# Learned estimates of DFT results for known or invented materials

ML-DFT-r2SCAN run on AuBrLaO3Sr (Cmcm) finished: electron density of states mass = 4.6 m_e
ML-DFT-r2SCAN run on Ba3H2MoO5 (Cmcm) finished: electron density of states mass = 3.4 m_e